Surrogate-model predictions for materials that may not exist (not calculations)

[ML-r²SCAN] PbCH5SCl3 [Pm]: hole mass = 0.4 m_e
[ML-r²SCAN+rVV10] Cs3Rb3Sr4Mg2Cl18 [P-3m1, no. 164]: hole mass = 8 m_e
[ML-r²SCAN+rVV10] Na7Mg8CdOF23 [P4mm, no. 99]: hole mass = 6 m_e
[an ML model of a calculation of effective masses (r²SCAN on HSE06's structure, without spin-orbit coupling)] Ba3Nd2O6 [I4/mmm, no. 139]: mean hole mass = 1.7 mₑ